Estimates, from a fitted model

Columns: ML-estimated band gap [eV]; ML-estimated Debye temperature [K]; ML-estimated bulk modulus B [GPa]; ML-estimated static dielectric constant ε(0); ML-estimated highest phonon frequency [cm^-1]
Al0.79B0.21N is 5.93, 963, 219, 10, 981
Ag₃SBr₀.₆I₀.₄ is 1.03, 141, 44.5, 15, 289
CsPbI₁.₇Br₁.₃ is 2.09, 110, 13.5, 19, 128
NdRbSe₃Zn is 2.48, 187, 27.1, 11, 226
ISe is 1.73, 116, 9.6, 7.5, 228
Na2Ga1.8Al0.2GeS6 is 3.28, 253, 27.6, 8, 474
Sn0.94V0.06S is 1.00, 222, 33.8, 33, 299
NbSi₃Co₂AgO₁₁ is 2.73, 499, 122, 10, 1088
Ag₇GeSe₅I is 0.96, 150, 44.5, 14, 256
Cu0.99Zn0.01InTe2 is 0.98, 195, 42.0, 12, 180
Cd₀.₉₉Mg₀.₀₁S is 2.49, 215, 61, 9, 299
Zn₀.₀₆Pt₀.₉₄I₄ is 0.88, 118, 18.7, 9, 184
Cs₄Hg₀.₅Ca₀.₅Se₄HO₀.₅ is 1.76, 124, 16.6, 9, 913
TlGeAuS1.5O1.5 is 2.08, 163, 33.1, 15, 707
InAu₂S₄Cl is 1.62, 165, 30.9, 13, 393
InAsO₄ is 4.04, 395, 88, 9, 960
CuC0.952S0.952N0.93Br0.07 is 3.81, 254, 37.7, 5.2, 2131
Cs₃AlO₃ is 4.23, 193, 36.1, 10, 678
Ag₂Mg₃S₄ is 2.86, 299, 62, 12, 364
Sr₀.₄₆Ba₁.₅₄HgTe₅ is 0.97, 151, 29.2, 17, 185
Te₀.₇Be₀.₃ is 1.14, 213, 28.5, 19, 479
NdO0.9Si0.1F is 5.21, 380, 125, 14, 548
BaMn₂O₅ is 1.66, 412, 112, 17, 718
Tl2SbIn2Se5 is 1.51, 151, 26.0, 34, 218